Output of a DFT surrogate for possibly hypothetical materials:

- Co3NSb (space group P6_3/mmc), (11-20) surface plane: ML-r2SCAN E_surf 1.08 J/m2